Estimates for ideal, clean interfaces

[estimated r²SCAN+rVV10] Cd(0001)–Ca-terminated CaSnO3(010) (orthorhombic perovskite structure) interface (remark: this method failed a lab check: a work of adhesion's change between two substrates): work of interfacial separation per unit area = 0.72 J/m2
[estimated r²SCAN+rVV10] Pm-3m ScAl3(110) on F-43m ZnSe(110) (remark: this method failed a lab check: work of separation): interface separation energy = 1.51 J/m2
[estimated r²SCAN+rVV10] YPd3(100) [Pm-3m] grown on SrHfO3(010) [Pnma] (remark: this method failed a lab check: work of separation): interface separation energy = 2.46 J/m2
[estimated r²SCAN+rVV10] Ag(110) [Fm-3m] grown on MoB2(10-11) [R-3m]: interface separation energy = 2.46 J/m2
[estimated r²SCAN+rVV10] Pm-3m VIr3(100) on Pn-3m Cu2O(110) (remark: this method failed a lab check: work of separation): interface separation energy = 3.27 J/m2
[estimated r²SCAN+rVV10] Fm-3m Rb2Te(111) on Fm-3m LiI(110): interface separation energy = 0.22 J/m2
[estimated r²SCAN+rVV10] Fd-3m MgIn2S4(100) on I41/a BaMoO4(112): interface separation energy = 0.62 J/m2
[estimated r²SCAN+rVV10] P63/mmc Nb2GaC(0001) on F-43m CdSe(111)A (remark: this method failed a lab check: work of separation): interface separation energy = 2.88 J/m2
[estimated r²SCAN+rVV10] NiSi2(111) [Fm-3m] grown on TiIr3(100) [Pm-3m]: interface separation energy = 4.59 J/m2
[estimated r²SCAN+rVV10] SrHg(100) [Pm-3m] grown on ZnS(10-10) [P6_3mc] [4H polytype] (remark: this method failed a lab check: work of separation): interface separation energy = 1.46 J/m2
[estimated r²SCAN+rVV10] CuAl2(211) [I4/mcm] grown on LaScO3(111) [Pnma] (remark: this method failed a lab check: work of separation): interface separation energy = 1.63 J/m2
[estimated r²SCAN+rVV10] Fd-3m ZrMo2(110) on Pm-3n Nb3Au(100): interface separation energy = 4.58 J/m2
[estimated r²SCAN+rVV10] Mg(0001) on Ti2N(101) (anti-rutile structure) (remark: this method has passed no lab check, and failed one on pairs that react): work of interfacial separation per unit area = 2.07 J/m2
[estimated r²SCAN+rVV10] Pd7Se4(010) [P2_12_12] grown on IrSi(011) [Pnma]: interface separation energy = 2.59 J/m2
[estimated r²SCAN+rVV10] Ti2N(111) [P4_2/mnm] grown on Cu2ZnSiTe4(103) [I-42m] (remark: this method failed a lab check: work of separation): interface separation energy = 2.34 J/m2
[estimated r²SCAN+rVV10] Hf3AlN(001) [Cmcm] grown on W(110) [Im-3m]: interface separation energy = 4.32 J/m2
[estimated r²SCAN+rVV10] NiSi2(111) [Fm-3m] grown on FeNi(101) [P4/mmm]: interface separation energy = 3.51 J/m2
[estimated r²SCAN+rVV10] TaB2(0001) [P6/mmm] grown on HfMo2(110) [Fd-3m]: interface separation energy = 4.93 J/m2
[estimated r²SCAN+rVV10] Ir2Si(001) [Pnma] grown on Cu6Sn5(110) [C2/c]: interface separation energy = 2.92 J/m2
[estimated r²SCAN+rVV10] Nb(100) [Im-3m] grown on ZrO2(110) [Fm-3m] (remark: this method failed a lab check: work of separation): interface separation energy = 2.19 J/m2
[estimated r²SCAN+rVV10] P-6m2 WN(0001) on Fm-3m LaH2(111): interface separation energy = 4.35 J/m2
[estimated r²SCAN+rVV10] Ru(10-11) [P6_3/mmc] grown on Ca4Bi2O(001) [I4/mmm] (remark: this method failed a lab check: work of separation): interface separation energy = 1.89 J/m2
[estimated r²SCAN+rVV10] LaPt2(100) [Fd-3m] grown on Pt2Si3(10-10) [P6_3/mmc]: interface separation energy = 2.73 J/m2
[estimated r²SCAN+rVV10] TiTc(100) [Pm-3m] grown on BaAg2(112) [Imma]: interface separation energy = 2.29 J/m2